compound  symmetry  method  birefringence value (Δn) at λ = 589 nm
monoclinic O  #12  ML-r²SCAN+rVV10 shifted to the HSE06 gap  0.234
tetragonal Cl2 Cs2 Eu1 I2  #139  ML-r²SCAN+rVV10 shifted to the HSE06 gap  0.030
triclinic B1 F2 N2 O1 Se13 Y11  #2  ML-r²SCAN+rVV10 shifted to the HSE06 gap  0.080
Ba4SnS5  I4/mmm  ML-r²SCAN+rVV10 shifted to the HSE06 gap  0.59
rhombohedral Cl6 In2 La1 Li1  #146  ML-r²SCAN+rVV10 shifted to the HSE06 gap  0.0181
triclinic F7 Sb1 Sr1  #2  ML-r²SCAN shifted to the HSE06 gap  0.0212
ScBiO2S  P3m1  ML-r²SCAN shifted to the HSE06 gap  0.068
monoclinic Au2 F12 Sn1  #5  ML-r²SCAN+rVV10 shifted to the HSE06 gap  0.199